# Output of a DFT surrogate for real and hypothetical materials (not first-principles results)

ML-r2SCAN+rVV10 run on amorphous (Al2O3)0.67(La2O3)0.2(Nb2O5)0.07(K2O)0.06 (remark: a learned potential made the glass) finished: ΔE_f = -3.30 eV/atom
ML-r2SCAN+rVV10 run on amorphous (Ta2O5)0.613(HfO2)0.194(WO3)0.194 (remark: a learned potential made the glass) finished: ΔE_f = -2.99 eV/atom
ML-r2SCAN+rVV10 run on amorphous TiO2–ZrO2 (79 mol% TiO2, 21 mol% ZrO2) (remark: a learned potential made the glass) finished: ΔE_f = -3.38 eV/atom
ML-r2SCAN+rVV10 run on amorphous (Al2O3)0.408(TiO2)0.352(ZrO2)0.239 (remark: a learned potential made the glass) finished: ΔE_f = -3.33 eV/atom
ML-r2SCAN meta-GGA run on amorphous Mg65Ir35 (at.%) (remark: a learned potential made the glass) finished: ΔE_f = -0.22 eV/atom
ML-r2SCAN+rVV10 run on amorphous Si34Zn30Ge21Sn15 oxide (remark: a learned potential made the glass) finished: ΔE_f = -2.13 eV/atom
ML-r2SCAN+rVV10 run on amorphous As57S43 (remark: a learned potential made the glass) finished: ΔE_f = -0.01 eV/atom
ML-r2SCAN+rVV10 run on amorphous Si0.86B0.14O1.404N0.351 (remark: a learned potential made the glass) finished: ΔE_f = -2.45 eV/atom
ML-r2SCAN+rVV10 run on amorphous Zr0.48Mg0.34Si0.18O1.146N0.342 (remark: a learned potential made the glass) finished: ΔE_f = -2.85 eV/atom
ML-r2SCAN meta-GGA run on amorphous La83W17 (remark: a learned potential made the glass) finished: ΔE_f = 0.16 eV/atom
ML-r2SCAN+rVV10 run on amorphous (SnO2)0.568(La2O3)0.136(WO3)0.182(ZnO)0.114 (remark: a learned potential made the glass) finished: ΔE_f = -2.30 eV/atom
ML-r2SCAN+rVV10 run on amorphous Bi9Sb34Te57 (at.%) (remark: a learned potential made the glass) finished: ΔE_f = -0.02 eV/atom
ML-r2SCAN+rVV10 run on amorphous Si0.58Al0.42O1.634N0.104 (remark: a learned potential made the glass) finished: ΔE_f = -2.90 eV/atom
ML-r2SCAN+rVV10 run on amorphous Nb91B9 oxide (remark: a learned potential made the glass) finished: ΔE_f = -2.80 eV/atom
ML-r2SCAN+rVV10 run on amorphous Zr0.34Si0.32Al0.22B0.12O1.242N0.392 (remark: a learned potential made the glass) finished: ΔE_f = -2.69 eV/atom
ML-r2SCAN+rVV10 run on amorphous Sr33Sn50Te17 (remark: a learned potential made the glass) finished: ΔE_f = -0.58 eV/atom